A machine-learned model estimated all of the following values to approximate the stated functional; they are not calculations or measurements. Some random noise has been added.

For the Mn–Cl complex (Mn_{Al}–Cl_{i}) in aluminum nitride (AlN), the binding energy (positive if they attract) (between neutral defects) at the surrogate DFT-HSE06 level of theory is 1.48 eV.
For a system consisting of a Re(C)-Zn(C) pair in cubic carbon (C) (Fd-3m, No. 227), the surrogate DFT-HSE06 binding energy (positive if they attract) (between neutral defects) is 1.5 eV.
Q: What is the surrogate DFT-HSE06 binding energy E_b (neutral pair from neutral constituents, energy released on pairing) for the Au_Si–Oᵢ pair in alpha-quartz silica (P3₂21)? A: 2.2 eV.
The table lists the surrogate DFT-HSE06 Eb (positive means attraction) for neutral defects for a Fe–C defect pair (FeGa–CGa) in GaSb as about 0.74 eV.
For the association energy (neutral defects, positive means attraction) of the complex formed by a B interstitial defect and a Pd-on-Sr substitution (B_i–Pd_Sr) in tetragonal SrTiO3 (I4/mcm), surrogate DFT-HSE06 yields 2.61 eV.
Surrogate DFT-HSE06 E_b for neutral defects (positive = bound) for interstitial Mn next to interstitial Ni in cubic Sc2O3 (Ia-3): 1.0 eV.
Turning to an As-site vacancy next to a Mo interstitial in cubic BAs, the surrogate DFT-HSE06 binding energy (neutral defects, positive means attraction) amounts to about 4.1 eV.
The surrogate DFT-HSE06 number for the E$_{bind}$ for neutral pair from neutral constituents (positive = bound) of a Br-on-O substitution paired with Li in an interstitial position in HfZrO$_4$ (No. 7, ordered alloy phase) is -0.12 eV.
The surrogate DFT-HSE06 result for the E_b (isolated defects minus complex) for neutral pair from neutral constituents of the chlorine–tungsten complex (Cl_Se–Wᵢ) in 2H-Se₂W is about 1.5 eV.
For the Sr_Ga–C_O pair in beta-Ga2O3 (C2/m, No. 12), surrogate DFT-HSE06 gives the binding energy (positive if they attract) (between neutral defects) as 1.1 eV.
